compound & space group & theory & Δn \\
\hline
S8O & Pca21 & ML-r2SCAN & 0.389 \\
monoclinic silver chromium titanium sulfide AgCrTiS$_4$ & Cm & ML-HSE06 & 0.760 \\
orthorhombic NdSiSe$_3$ & Pnma & ML-HSE06 & 0.084 \\
monoclinic CuInP$_2$Se$_6$ & C2 & ML-r2SCAN and r2SCAN+rVV10 & 0.798 \\